# Output of a DFT surrogate for real and hypothetical materials (not simulated directly)

Task: estimate the ML-r2SCAN+rVV10 with HSE06 band edges result for the Sr3BiN(100)/BiOF(001) interface.
Answer: valence band offset of Sr3BiN with respect to BiOF 3.7 eV

Task: estimate the ML-r2SCAN+rVV10 result for AgTaS2 (P63/mmc).
Answer: shear modulus of elasticity 37 GPa